Estimates from a network trained on simulations for known or invented materials (not first-principles results)

At the ML-DFT-r2SCAN level, the Ag_Ir + Ir_Ag antisite pair in silver iridium oxide (AgIr2O4) [Fd-3m, no. 227] (charge: 0) shows a total energy change on exchanging the positions of two nearby atoms of 1.80 eV. At the ML-DFT-r2SCAN level, the Mo_Zr + Zr_Mo antisite pair in MoZr7 intermetallic [P-6m2, no. 187] (charge: 0) shows a total energy change on exchanging the positions of two nearby atoms of 0.41 eV. At the ML-DFT-r2SCAN level, the Nb_Au + Au_Nb antisite pair in niobium gold nitride (Nb3Au3N) [Fd-3m, no. 227] (charge: 0) shows a total energy change on exchanging the positions of two nearby atoms of 2.63 eV. According to ML-r²SCAN+rVV10, the Cu_Se + Se_Cu antisite pair in CuAl3SnAs4Se [P4_2/mnm, no. 136] (charge: 0) has a total energy change on exchanging the positions of two nearby atoms of 2.32 eV. At the ML-DFT-r2SCAN level, the Ag_Al + Al_Ag antisite pair in BaMg4Al8Ag intermetallic [R-3m, no. 166] (charge: 0) shows a total energy change on exchanging the positions of two nearby atoms of -0.02 eV. According to ML-DFT-r2SCAN, the Ta_Pd + Pd_Ta antisite pair in TaPd intermetallic [P4/mmm, no. 123] (charge: 0) has a total energy change on exchanging the positions of two nearby atoms of 1.37 eV. At the ML-DFT-r2SCAN level, the Ge_P + P_Ge antisite pair in PGe7 [P-43m, no. 215] (charge: 0) shows a total energy change on exchanging the positions of two nearby atoms of -0.09 eV. At the ML-DFT-r2SCAN level, As and Pd on each other's sites in Sc5Pd2As [P42/mmc] (charge: 0) shows a total energy change on exchanging the positions of two nearby atoms of 0.67 eV. According to ML-r²SCAN+rVV10, the Hg_Ga + Ga_Hg antisite pair in HgGaSbS [R3m, no. 160] (charge: 0) has a total energy change on exchanging the positions of two nearby atoms of 1.03 eV. According to ML-DFT-r2SCAN, the In_La + La_In antisite pair in LaIn4 intermetallic [I4/mmm, no. 139] (charge: 0) has a total energy change on exchanging the positions of two nearby atoms of 1.82 eV. At the ML-DFT-r2SCAN level, the Tl_W + W_Tl antisite pair in thallium tungsten oxide (Tl2WO6) [P2_12_12_1, no. 19] (charge: 0) shows a total energy change on exchanging the positions of two nearby atoms of 2.32 eV. According to ML-DFT-r2SCAN, Ag and Co on each other's sites in Co2Ag9 [P21/c] (charge: 0) has a total energy change on exchanging the positions of two nearby atoms of -0.07 eV. According to ML-DFT-r2SCAN, the Ag_Nb + Nb_Ag antisite pair in Nb2Ag7 intermetallic [Cmcm, no. 63] (charge: 0) has a total energy change on exchanging the positions of two nearby atoms of 0.88 eV. At the ML-DFT-r2SCAN level, the Co_Zn + Zn_Co antisite pair in Co3Zn4 intermetallic [R-3m, no. 166] (charge: 0) shows a total energy change on exchanging the positions of two nearby atoms of 0.01 eV. At the ML-DFT-r2SCAN level, the Ge_Mo + Mo_Ge antisite pair in molybdenum germanide (MoGe5) [P6_322, no. 182] (charge: 0) shows a total energy change on exchanging the positions of two nearby atoms of 3.03 eV. According to ML-r²SCAN+rVV10, the Sb_Er + Er_Sb antisite pair in erbium antimonide (ErSb) [Fm-3m, no. 225] (charge: 0) has a total energy change on exchanging the positions of two nearby atoms of 8.03 eV.